Machine-learning estimates, not calculations

According to estimated r2SCAN+rVV10, trigonal Hf₂N₂S(0001) deposited on cubic BP(110) has a work of separation of 1.56 J/m².
According to estimated r2SCAN+rVV10, orthorhombic Cu₂GeTe₃(121) deposited on L12 HfIr₃(111) has a work of separation of 2.66 J/m².
According to estimated r2SCAN+rVV10, tetragonal Ir₃Si(001) deposited on orthorhombic NiSi(001) has a work of separation of 4.6 J/m².
According to estimated r2SCAN+rVV10, hexagonal TaB₂(101̄2) deposited on trigonal SrMg₂As₂(0001) (remark: this method failed a lab check: work of separation) has a work of separation of 1.85 J/m².
At the estimated r2SCAN+rVV10 level, Fm-3m ThN(100) on R-3m TlSbTe2(11-20) (remark: this method failed a lab check: work of separation) shows a work of separation of 1.38 J/m².
At the estimated r2SCAN+rVV10 level, orthorhombic CoB(001) deposited on cubic ScB₁₂(100) shows a work of separation of 4.24 J/m².
At the estimated r2SCAN+rVV10 level, cubic HfW₂(110) deposited on cubic RuAl(110) shows a work of separation of 4.93 J/m².
At the estimated r2SCAN+rVV10 level, Fd-3m NdMg2(100) on Pnma YCuS2(100) (remark: this method failed a lab check: work of separation) shows a work of separation of 1.52 J/m².